Calculated results with some random noise added

Calculations on the nearest-neighbour configuration of one Zr atom in place of a host Hf atom and Lu substituting for Hf in monoclinic HfO2 with approximate HSE06 yield a pair binding energy at total charge +1 of -0.23 eV.
With approximate HSE06, we obtain for a F_O substitution next to a Ti atom occupying a Ga site in β-Ga2O3 a neutral binding energy of -0.24 eV.